Estimated by a model fitted to DFT

crystal  method  remark  result
cubic HfRu (111)/cubic AlP (111)A junction  ML-r²SCAN+rVV10  this method failed a lab check: work of separation  work of interfacial separation 3.6 J m⁻²
hexagonal WC (10-11)/trigonal CaI₂ (0001) junction  ML-r²SCAN+rVV10  this method failed a lab check: work of separation  work of interfacial separation 0.43 J m⁻²
cubic MgAg (111)/SnSe (100) [Pnma] junction  ML-r²SCAN+rVV10  this method failed a lab check: work of separation  work of interfacial separation 0.91 J m⁻²
hexagonal Ta₂AlC (0001)/palmierite-type Ba₃V₂O₈ (01-12) junction  ML-r²SCAN+rVV10  this method failed a lab check: work of separation  work of interfacial separation 1.11 J m⁻²
body-centered cubic Ta (110)/α-V₃S (110) junction  ML-r²SCAN+rVV10  -  work of interfacial separation 4.06 J m⁻²
orthorhombic NiGe (101)/hexagonal Cr₂AlC (10-10) junction  ML-r²SCAN+rVV10  -  work of interfacial separation 2.34 J m⁻²
tetragonal TaAs (101)/orthorhombic ThSe₂ (100) junction  ML-r²SCAN+rVV10  this method failed a lab check: work of separation  work of interfacial separation 1.5 J m⁻²
P-6m2 MoC(11-20) on P-62m TaN(10-10)  ML-r²SCAN+rVV10  -  work of interfacial separation 6.81 J m⁻²
Cu₃Au (111) on a C-ended W₂C (110) substrate  ML-r²SCAN+rVV10  this method has passed no lab check, and failed one on pairs that react  work of separation (WoS) 2.69 J m⁻²
orthorhombic IrGe (011)/monoclinic ZrSe₃ (001) junction  ML-r²SCAN+rVV10  this method failed a lab check: work of separation  work of interfacial separation 0.75 J m⁻²
Ag(111) on WO2(111) (tugarinovite structure)  ML-r²SCAN+rVV10  this method has passed no lab check, and failed one on pairs that react  work of separation (WoS) 1.21 J m⁻²
P4/mbm YB4(001) on I4/mmm In(001)  ML-r²SCAN+rVV10  -  work of interfacial separation 1.97 J m⁻²
tetragonal CuAl₂ (101)/body-centered cubic Ra (100) junction  ML-r²SCAN+rVV10  -  work of interfacial separation 1.4 J m⁻²
R3m Sb2TeSe2(0001) on R-3m Bi2Se3(0001)  ML-r²SCAN+rVV10  -  work of interfacial separation 0.32 J m⁻²
Fm-3m HfN(100) on I-42d SiO2(110)  ML-r²SCAN+rVV10  this method failed a lab check: work of separation  work of interfacial separation 1.75 J m⁻²
P6/mmm SrAg5(0001) on R-3m As(0001)  ML-r²SCAN+rVV10  -  work of interfacial separation 0.97 J m⁻²